1. CdHgS2 [I-42d]: ML-r²SCAN piezoelectric coefficient d33 maximized over crystal orientation 12.7 pC/N
2. tetragonal Au4Ba5Pt [P4/mmm]: ML-r²SCAN average acoustic velocity 1.46 km s⁻¹
3. Y2CuAuGe2 [P3m1]: ML-r²SCAN plasmonic quality factor −ε1/ε2 at 633 nm 0.10
4. cubic As3Ga4Sb [P-43m], arsenic monovacancy, at the chemical potential limit most favorable to the defect: ML-r2SCAN+rVV10 with HSE06 band edges (remark: further charges may be stable) charge-state +1 formation energy (EF at the VB maximum) 2.17 eV
5. monoclinic Se4SrTe [C2/c]: ML-r2SCAN+rVV10 mass density 5.02 g cm⁻³
6. rhombohedral KVO3 (potassium metavanadate) [R-3]: ML-r²SCAN optical birefringence 0.514
7. Ag3In2Al [Cmcm]: ML-r²SCAN interband imaginary permittivity ε″ at 1.5 eV 28.7
8. triclinic As8Ba20O35 [P1]: ML-HSEsol net magnetization 0.000 μ_B/atom
9. triclinic AuClO3Se [P-1]: ML-r2SCAN+rVV10 E(VB) − E(VB−1) 0.050 eV
10. tetragonal AsSc2 [P4/nmm]: ML-r²SCAN interband imaginary permittivity ε″ at 0.5 eV 26.0
11. UPSe [P4/nmm]: ML-r²SCAN imaginary part of the dielectric function at 633 nm 7.1
12. rhombohedral Cd3CrO6 [R-3], at T = 300 K: ML-r²SCAN phonon thermal conductivity for a grain size of 100 nm 1.88 W/m·K
13. monoclinic Ag9F12O3Pd [Cc]: ML-r²SCAN ρ × λ (best axis) 135 ×10⁻¹⁶ Ω m²
14. orthorhombic HfMn2O6 [Pnnm]: ML-r2SCAN+U shifted to the HSE06 gap estimated E_onset − Eg 0.251 eV
15. monoclinic BrH2O2Y [P21/m]: ML-r2SCAN+rVV10 shifted to the HSE06 gap static index of refraction (electronic only) 1.87
16. Sr3LaScTiO8 [Pc]: ML-HSE06 estimated Eg (direct) 4.54 eV